1. MoTe(0001) surface [R-3]: ML-r2SCAN+rVV10 work function φ 5.03 eV